Machine-learning estimates, not calculations

In2O3, interstitial Ge atom carrying total charge +4, bixbyite by surrogate HSE06 -> migration enthalpy 1.58 eV
wurtzite AlN, single As atom replacing N with Li occupying one Al site as its nearest neighbour by surrogate HSE06 (remark: shallow levels aren't counted) -> position of the +1/0 level above the VBM 1.93 eV
rutile SnO2 [P42/mnm], C on O's site next to N on O's site by ML-predicted HSE06 (remark: shallow levels aren't counted) -> ε(+3/+1) above the valence band maximum 2.19 eV
rutile GeO2 [P42/mnm], missing O atom beside Te at an O site by ML-estimated HSE06 -> binding energy (positive if they attract) (Te_O(0) + v_O(+2) → Te_O–v_O(+2)) 1.32 eV
zinc-blende ZnS, mobile interstitial Ti in the +2 charge state by ML-estimated r2SCAN -> diffusion barrier 1.2 eV
wurtzite ZnO, interstitial Cu directly beside Fe at an interstitial site by surrogate HSE06 -> reaction energy gain for Cu_i(+1) + Fe_i(+2) → Cu_i–Fe_i(+3) -0.66 eV
diamond (C), single Li interstitial and the Si-on-C substitution on neighbouring sites by ML-estimated HSE06 (remark: shallow levels aren't counted) -> ε(0/-1) above the valence band maximum 4.41 eV
α-quartz SiO2 [P3221], Se_O-Li_i pair by ML-HSE06 -> binding energy when E_F lies at the valence band's top -1.56 eV
diamond cubic Si [Fd-3m], Ta on Si's site next to interstitial H by surrogate HSE06 -> binding energy (positive if they attract) (Ta_Si(+1) + H_i(-1) → Ta_Si–H_i(0)) 1.37 eV
GaSb [F-43m], Ti_int, q = +2, zinc-blende by ML-HSE06 -> migration enthalpy 1.31 eV
BAs [F-43m], Ti interstitial in charge state +4, zinc-blende by surrogate r2SCAN -> migration barrier 2.66 eV
ZrSiO4 [I41/amd], interstitial Ge atom [+2], zircon-type by ML-HSE06 -> migration enthalpy 0.86 eV
alpha-Al2O3 [R-3c], Be on the Al sublattice paired with Te at a site normally held by O at nearest-neighbour distance by surrogate HSE06 (remark: shallow levels aren't counted) -> location of ε(+5/+3) above the valence band edge 0.33 eV
A-type La2O3, nearest-neighbor pair of substitutional Si on the O sublattice and Si substituting for La by ML-HSE06 -> binding energy for E_F pinned at mid-gap 1.83 eV
monoclinic HfO2, Nb on the Hf sublattice in the first coordination shell of Zr at a site normally held by Hf by ML-HSE06 -> binding energy for E_F pinned at the conduction band's bottom -0.09 eV
monoclinic ZrO2, Sr atom occupying a Zr site paired with a Co atom at an interstitial site by ML-estimated HSE06 (remark: shallow levels aren't counted) -> thermodynamic +3/+1 level above the valence band 0.64 eV